Estimates for ideal, clean interfaces

{"formula": "cubic BeS (100) with a tetragonal Ni3P (110) overlayer", "xc": "ML-estimated r²SCAN+rVV10", "remark": "this method failed a lab check: work of separation", "interfacial work of separation [J/m2]": 1.13}
{"formula": "hexagonal ZrB2 (10-11) with a cubic ScB12 (111) overlayer", "xc": "ML-estimated r²SCAN+rVV10", "interfacial work of separation [J/m2]": 4.65}
{"formula": "rhombohedral RbPrSe2 (0001) with a fcc Au (111) overlayer", "xc": "ML-estimated r²SCAN+rVV10", "remark": "this method failed a lab check: work of separation", "interfacial work of separation [J/m2]": 0.47}
{"formula": "trigonal TiS2 (0001) with an α2-Ti3Al (10-10) overlayer", "xc": "ML-estimated r²SCAN+rVV10", "remark": "this method failed a lab check: work of separation", "interfacial work of separation [J/m2]": 3.02}
{"formula": "α-Al (100) with a pyrite-type CuS2 (100) overlayer", "xc": "ML-estimated r²SCAN+rVV10", "interfacial work of separation [J/m2]": 1.67}
{"formula": "Pnma NiSi(111) on I41/amd WB(001)", "xc": "ML-estimated r²SCAN+rVV10", "interfacial work of separation [J/m2]": 3.6}
{"formula": "hexagonal ZrB2 (0001) with a cubic LuRh2 (111) overlayer", "xc": "ML-estimated r²SCAN+rVV10", "interfacial work of separation [J/m2]": 5.78}
{"formula": "hexagonal TaB2 (10-11) with an orthorhombic Nb5B6 (010) overlayer", "xc": "ML-estimated r²SCAN+rVV10", "interfacial work of separation [J/m2]": 4}
{"formula": "α-MoB (001) with an AuCu3-type TmIn3 (100) overlayer", "xc": "ML-estimated r²SCAN+rVV10", "interfacial work of separation [J/m2]": 2.89}
{"formula": "Cmc21 Zn2PN3(100) on R-3c TeO3(01-12)", "xc": "ML-estimated r²SCAN+rVV10", "interfacial work of separation [J/m2]": 2.45}
{"formula": "chalcopyrite MgGeP2 (110) with a tetragonal HgCdTe2 (001) [zincblende (100)] overlayer", "xc": "ML-estimated r²SCAN+rVV10", "interfacial work of separation [J/m2]": 0.38}
{"formula": "cubic NaCl (110) with an orthorhombic Ba2ZnAs2 (010) overlayer", "xc": "ML-estimated r²SCAN+rVV10", "interfacial work of separation [J/m2]": 0.45}
{"formula": "orthorhombic Sb2S3 (101) with a L12 ScRh3 (110) overlayer", "xc": "ML-estimated r²SCAN+rVV10", "remark": "this method failed a lab check: work of separation", "interfacial work of separation [J/m2]": 2.53}
{"formula": "cubic ZnSe2 (100) with a tetragonal Cs2HgO2 (001) overlayer", "xc": "ML-estimated r²SCAN+rVV10", "interfacial work of separation [J/m2]": 0.27}
{"formula": "rhombohedral Ga2O3 (0001) with a trigonal Ti6O (0001) overlayer", "xc": "ML-estimated r²SCAN+rVV10", "remark": "this method failed a lab check: work of separation", "interfacial work of separation [J/m2]": 3.06}
{"formula": "I41/amd YSi2(001) on P-4m2 InGaP2(100) [zincblende (110)]", "xc": "ML-estimated r²SCAN+rVV10", "remark": "this method failed a lab check: work of separation", "interfacial work of separation [J/m2]": 1.02}